Approximate values from a learned model for possibly hypothetical materials (not first-principles results)

compound & theory & remark & estimated Tauc gap [eV] \\
\hline
melt-quenched amorphous Ta0.65Al0.26Zn0.09O2.105 & ML-r²SCAN with HSE06's shift & a learned potential made the glass; this method failed a lab check & 4.81 \\
amorphous Cu54Zr32Ta7Si7 oxide & ML-r²SCAN with HSE06's shift & a learned potential made the glass; this method failed a lab check & 4.08 \\
amorphous Ca78Ge22 oxide & ML-r²SCAN with HSE06's shift & a learned potential made the glass; this method failed a lab check & 4.46 \\
melt-quenched amorphous zirconium hafnium barium oxynitride (Hf/(Zr+Hf+Ba) = 0.34, Ba/(Zr+Hf+Ba) = 0.11, N/(N+O) = 0.22) & ML-r²SCAN with HSE06's shift & a learned potential made the glass; this method failed a lab check & 3.66 \\
amorphous Si26Ge21Se53 & ML-r²SCAN with HSE06's shift & a learned potential made the glass; this method failed a lab check & 1.49 \\
amorphous Hf57Si43 oxide & ML-r²SCAN with HSE06's shift & a learned potential made the glass; this method failed a lab check & 5.88 \\
melt-quenched amorphous Ge0.57Si0.22Ga0.21O1.895 & ML-r²SCAN with HSE06's shift & a learned potential made the glass; this method failed a lab check & 4.61 \\
amorphous Zr73Si19Ba8 oxide & ML-r²SCAN with HSE06's shift & a learned potential made the glass; this method failed a lab check & 5.29 \\
melt-quenched amorphous In0.11Si0.12Se0.77 & ML-r²SCAN with HSE06's shift & a learned potential made the glass; this method failed a lab check & 1.52 \\
melt-quenched amorphous Ti0.9Ca0.1O1.9 & ML-r²SCAN with HSE06's shift & a learned potential made the glass; this method failed a lab check & 4.07 \\
melt-quenched amorphous silicon yttrium boron aluminum oxynitride (Y/(Si+Y+B+Al) = 0.21, B/(Si+Y+B+Al) = 0.19, Al/(Si+Y+B+Al) = 0.07, N/(N+O) = 0.22) & ML-r²SCAN with HSE06's shift & a learned potential made the glass; this method failed a lab check & 5.29 \\
melt-quenched amorphous Sn–Se (30 at.% Sn and 70 at.% Se) & ML-r²SCAN with HSE06's shift & a learned potential made the glass; this method failed a lab check & 1.08 \\
amorphous Hf41Ti35Sr24 oxide & ML-r²SCAN with HSE06's shift & a learned potential made the glass; this method failed a lab check & 4.49 \\
melt-quenched amorphous silicon titanium calcium oxynitride (Ti/(Si+Ti+Ca) = 0.17, Ca/(Si+Ti+Ca) = 0.07, N/(N+O) = 0.59) & ML-r²SCAN with HSE06's shift & a learned potential made the glass; this method failed a lab check & 3.47 \\
amorphous Hf51Co43Pb6 oxide & ML-r²SCAN with HSE06's shift & a learned potential made the glass; this method failed a lab check & 3.95 \\
melt-quenched amorphous Ta0.66Ti0.34O2.33 & ML-r²SCAN with HSE06's shift & a learned potential made the glass; this method failed a lab check & 4.33 \\
melt-quenched amorphous Nb0.28Sb0.5Se0.22 & ML-r²SCAN with HSE06's shift & a learned potential made the glass; this method failed a lab check & 1.23 \\
melt-quenched amorphous silicon calcium oxynitride (Ca/(Si+Ca) = 0.04, N/(N+O) = 0.63) & ML-r²SCAN with HSE06's shift & a learned potential made the glass; this method failed a lab check & 4.92 \\
melt-quenched amorphous La0.4W0.36Zr0.24O2.16 & ML-r²SCAN with HSE06's shift & a learned potential made the glass; this method failed a lab check & 4.44 \\
amorphous Ti62Mg26Ni12 oxide & ML-r²SCAN with HSE06's shift & a learned potential made the glass; this method failed a lab check & 4.12 \\
melt-quenched amorphous La0.47Ti0.28Ta0.25O1.89 & ML-r²SCAN with HSE06's shift & a learned potential made the glass; this method failed a lab check & 4.64 \\
melt-quenched amorphous silicon bismuth oxynitride (Bi/(Si+Bi) = 0.17, N/(N+O) = 0.54) & ML-r²SCAN with HSE06's shift & a learned potential made the glass; this method failed a lab check & 3.76 \\
melt-quenched amorphous Si0.83Zr0.17O2 & ML-r²SCAN with HSE06's shift & a learned potential made the glass; this method failed a lab check & 6.09 \\
melt-quenched amorphous Si0.76Al0.16Zr0.08O1.92 & ML-r²SCAN with HSE06's shift & a learned potential made the glass; this method failed a lab check & 5.97 \\
melt-quenched amorphous Ga0.55Si0.45O1.725 & ML-r²SCAN with HSE06's shift & a learned potential made the glass; this method failed a lab check & 4.36 \\
amorphous Si25In75 & ML-r²SCAN with HSE06's shift & a learned potential made the glass; this method failed a lab check & 0.82 \\
melt-quenched amorphous Al0.88Y0.08Ba0.04O1.48 & ML-r²SCAN with HSE06's shift & a learned potential made the glass; this method failed a lab check & 5.76 \\
melt-quenched amorphous Ta0.74Sc0.26O2.24 & ML-r²SCAN with HSE06's shift & a learned potential made the glass; this method failed a lab check & 4.76 \\
amorphous Sn12S88 & ML-r²SCAN with HSE06's shift & a learned potential made the glass; this method failed a lab check & 1.78 \\
amorphous Ge13Te73Ag14 & ML-r²SCAN with HSE06's shift & a learned potential made the glass; this method failed a lab check & 0.36 \\
melt-quenched amorphous silicon aluminum zirconium calcium oxynitride (Al/(Si+Al+Zr+Ca) = 0.33, Zr/(Si+Al+Zr+Ca) = 0.07, Ca/(Si+Al+Zr+Ca) = 0.05, N/(N+O) = 0.48) & ML-r²SCAN with HSE06's shift & a learned potential made the glass; this method failed a lab check & 4.07 \\
melt-quenched amorphous titanium aluminum strontium oxynitride (Al/(Ti+Al+Sr) = 0.17, Sr/(Ti+Al+Sr) = 0.06, N/(N+O) = 0.38) & ML-r²SCAN with HSE06's shift & a learned potential made the glass; this method failed a lab check & 3.17 \\